Rough figures, taken from calculations and perturbed at random.

At the approximate HSE06 level, the (2+/+) defect level above the top of the valence band for a tellurium-vacancy complex (Te_{Si}–V_{Si}) in elemental silicon (Si) (remark: at or just beyond a band edge in HSE06) is -0.33 eV.
In approximate r2SCAN (Ansatz, unrelaxed), the energy of segregation from the bulk associated with the P-doped a-Ti0.50Si0.50/Si contact (wide-cell sample 1, dopant on Si site 8 in plane 5, with 4 Si neighbors) is about -0.4 eV.
Applied to a film of B1 NdTe (100) on 4H SiC (0001)A (remark: this method failed a lab check: work of separation), approximate r2SCAN+rVV10 gives the work of separation as 2.1 J/m^2.
In this work, the energy to transfer the dopant from the In0.25Ga0.75As interior to the interface for S substituting for As at the In0.25Ga0.75As/GaAs(001) heterointerface (sheet concentration of 1.56×10¹⁴ atoms/cm²) at the approximate r²SCAN level is about 0.10 eV.
If you need the single-vacancy formation energy for Ta migration by the vacancy mechanism in Au (Fm-3m, fcc, on Au's site, paired with a vacancy of Au), approximate r²SCAN gives 0.13 eV.
Approximate r²SCAN minimum segregation energy for Pt in the Ir matrix (T = 450 K): -0.3 eV.
Using approximate r²SCAN, we find that the work of separation with slabs frozen at the interface geometry for a film of CrTa on a-ZrO2 (remark: a learned potential made the glass) is about 3.24 J/m^2.
The approximate r2SCAN+rVV10 functional places the work of separation for a film of tetragonal Zr2Ni (110) on ζ-Fe2N-type W2C (010) at about 4.77 J/m^2.
For a system consisting of platinum hopping between interstitial positions in bixbyite scandium sesquioxide (q=0), the approximate HSE06 Em (3D) is about 1.45 eV.
The binding energy for neutral defects (positive = bound) obtained with approximate HSE06 for an oxygen–vacancy defect pair (O_{N}–V_{Si}) in β-trisilicon tetranitride (remark: the host may rearrange around O_N–v_Si(0); O_N–v_Si can rearrange into a lower defect; the host may rearrange around O_N(0); v_Si can rearrange into a lower defect) is 6.1 eV.
Approximate r2SCAN+rVV10 with HSE06 band edges | P3121 Te(10-10) on Fm-3m PbSe(110) | valence band offset Ev(Te) − Ev(PbSe) | -0.47 eV
Approximate r²SCAN | I in the Cu matrix (T = 800 K) | free energy of solute segregation to grain boundaries | -1.2 eV
The value we adopt for the approximate LDA (VASP, on a learned potential's structure, grain ang: 16, relaxed ang: 10) segregation energy per defect of a Σ5(310) grain boundary in Mo with C for its tight atom is about -2.49 eV.
In approximate r²SCAN, the E_mig along [0 0 1] associated with ruthenium hopping between interstitial positions in zircon-type hafnium(IV) silicate (q=+1, unpaired electrons: 1) (remark: If the spin changes on the way, to 3 unpaired electrons, the barrier in r2SCAN could be as low as 1.05 eV; If the spin changes on the way, to 3 unpaired electrons, the barrier in HSE06 could be as low as 1.08 eV) is 1.42 eV.
In this work, the work of separation for a film of hexagonal CdS (10-10) on rhombohedral RbLaSe2 (10-11) at the approximate r2SCAN+rVV10 level is 0.14 J/m^2.
